* amorphous La58As42 oxynitride with 9% N: ML-DFT-r2SCAN (remark: a learned potential made the glass) E_form -2.84 eV/atom